Estimates, from a fitted model

Each compound, then its ML-estimated minimum direct gap [electron volts]
Cs2AgBiCl2Br4 (Fm-3m) is 2.9
Si3SP3 is 2.0
Eu0.75Zn0.25Te is 1.5
Ag3VTe4 is 1.0
Na0.7Li0.3ClO3 is 7.8
MgMo0.3Cr1.7O4 is 3.1
Si0.046Ge0.945Mg0.0003Sn0.0087 is 0.9
InAgCl4 is 4.3